Approximate values: calculated results with some random noise added.

The metastable triple donor level (2+/3+) above Ev obtained with approximate r2SCAN for a Mo–O defect pair (Mo_In–O_i) in cubic indium oxide is 0.09 eV.
The metastable transition level (5+/6+) above Ev for C on O's site next to Y on Al's site in alpha-Al2O3 (R-3c) (remark: C_O–Y_Al(+6) may not be converged; the host may rearrange around C_O–Y_Al(+6)), according to approximate r2SCAN, is 0.49 eV.
According to approximate r2SCAN, the metastable double donor level (+/2+) above Ev for a Si–O defect pair (Si_N–O_i) in β-silicon nitride (P63/m) (remark: Si_N–O_i(+1) can rearrange into a lower defect; the host may rearrange around Si_N–O_i(+1); Si_N–O_i can rearrange into a lower defect) equals about 0.2 eV.
Turning to C on Al's site next to Ti on Al's site in alpha-Al2O3 (R-3c) (remark: C_Al–Ti_Al(0) has rearranged away from the named sites), the approximate HSE06 metastable donor level (0/+) above Ev amounts to about 3.66 eV.
The value we adopt for the approximate PBE0 metastable double donor level (+/2+) above Ev of a C–In defect pair (CO–InHf) in monoclinic hafnium oxide (remark: the host may rearrange around C_O–In_Hf(+2)) is 3.66 eV.
Approximate r2SCAN predicts the metastable double acceptor level (2-/-) above Ev for an Al–P defect pair (AlSi–PSi) in sinoite (disilicon dinitride oxide) to be about 3.63 eV.
